{"compound": "GaAl2As3", "space_group": "Cc", "system": "neutral As vacancy defect, As-rich", "method": "ML-r2SCAN", "E_f [eV]": 4.20}
{"compound": "InHfWOx glass (In:Hf:W = 70:19:11)", "method": "ML-r2SCAN with HSE06's shift", "remark": "a learned potential made the glass; this method failed a lab check", "predicted Tauc-plot optical bandgap [eV]": 3.29}